Machine-learning estimates, not calculations

compound	functional	remark	work of separation W_sep [J/m2]
film of rhombohedral Ni3Se2 (01-12) on zinc-blende ZnTe (100)	ML-r²SCAN+rVV10	this method failed a lab check: work of separation	1.1
film of cubic HfRu (100) on hexagonal MoSe2 (0001)	ML-r²SCAN+rVV10	this method failed a lab check: work of separation	1.8
Co (0001)/WO3 (−101) stack	ML-r²SCAN+rVV10	this method failed a lab check: a work of adhesion's change between two substrates	1
film of hexagonal InGaO3 (10-12) on cubic Tl2PtCl6 (100)	ML-r²SCAN+rVV10	-	0.4
film of cubic K2PdCl6 (111) on cubic Xe (111)	ML-r²SCAN+rVV10	-	0.1
film of hexagonal Sr (10-10) on cubic HfC (100)	ML-r²SCAN+rVV10	-	1.3
P6/mmm YbSi2(11-21) on P4/nmm ZrS(001)	ML-r²SCAN+rVV10	-	1
film of rutile IrO2 (100) on orthorhombic ScGe (111)	ML-r²SCAN+rVV10	-	4.2
film of L12 NbRh3 (111) on cubic ZrB12 (111)	ML-r²SCAN+rVV10	-	5.9
film of monoclinic SrNb2O6 (011) on tetragonal SrS2 (100)	ML-r²SCAN+rVV10	-	0.9
P-6m2 TaN(11-20) on Cmcm CrB(021)	ML-r²SCAN+rVV10	-	5.6
film of L12 VIr3 (110) on rhombohedral RbHoO2 (10-14)	ML-r²SCAN+rVV10	this method failed a lab check: work of separation	1.6